# Estimates from a network trained on simulations for possibly hypothetical materials (not first-principles results)

| Formula | Functional | Remark | Φ$_{m}$,eff [eV] |
|---|---|---|---|
| a-Al$_{2}$O$_{3}$–crystalline Zr$_{3}$PtC$_{4}$ interface, interfacial oxygen 2 nm⁻² | ML-DFT-r2SCAN | a learned potential made the glass; this method failed a lab check | 3.69 |